Machine-learned estimates follow: all values approximate what the named method would give, and none is a calculation or measurement. Some random noise has been added.

What does ML-HSE06 give for the neutral-pair binding energy (positive when the pair is more stable than its separate neutral parts) of a pair of adjacent defects in ZnTe comprising the Se-on-Te substitution and the W interstitial? 0.38 eV.
We consider the Mo_i defect as a nearest neighbour of In substituting for Zn in zinc-blende ZnTe, for which the ML-HSE06 binding energy (energy released when two neutral defects form a neutral pair) is about 0.4 eV.
This section concerns the Zn_i defect with Ta at an interstitial site as its nearest neighbour in hexagonal La2O3, whose defect-pair binding energy (all species neutral, positive for attraction) in ML-HSE06 is 0.57 eV.
Checked the ML-HSE06 defect-pair binding energy for a pair of adjacent defects in fluorite CaF2 comprising the Ba_Ca substitutional defect and P occupying one F site (remark: all defects neutral) and got 0.0 eV.
For a single Ti interstitial next to one Pt atom in place of a host Cd atom in CdTe, the defect binding energy (pair and separate parts all uncharged, positive means bound) expected from ML-HSE06 is about 2.4 eV.
The ML-HSE06 result for the binding energy (separated minus paired, all defects neutral) of the Ag_i defect paired with one As atom in place of a host O atom at nearest-neighbour distance in θ-Al2O3 is 3.7 eV.
The ML-HSE06 number for the pairing energy (isolated neutral defects minus neutral pair, positive if bound) of Mg on the Ga sublattice directly beside the Pt_i defect in GaAs is 1.5 eV.
[ML-HSE06] The pair binding energy (neutral charge states, negative if unbound) for the As-on-Sn substitution and one Hf atom in an interstitial position in adjacent positions in the SnO lattice is 2.4 eV.
The predicted pair stabilization energy (energy saved by combining two neutral defects into a neutral complex) for the first-neighbour pair formed by a single Si atom replacing O and an extra Sc atom between lattice sites in α-Al2O3, using ML-HSE06, is 5.4 eV.
Method: ML-HSE06; property: binding energy (cost of moving the two defects far apart, all species neutral); structure: the 1NN complex of Mg on the Si sublattice with an interstitial Cr atom in SiC (P63mc); value: 3.48 eV.
For a defect pair in θ-Al2O3 with substitutional W on the Al site next to the Mo interstitial, the ML-HSE06 pair binding energy (energy of the isolated neutral defects minus that of the neutral pair) is about 2.3 eV.
Note on the nearest-neighbour configuration of Sb occupying one As site and the Au-on-Ga substitution in InGaAs2 (P-4m2): neutral-state binding energy with ML-HSE06 is 0.0 eV.
Question: For the nearest-neighbour pair of the Se vacancy and substitutional Ti on the Mo site in monolayer MoSe2, what is the pair binding energy (neutral charge states, negative if unbound) in ML-HSE06? Answer: 1.5 eV.
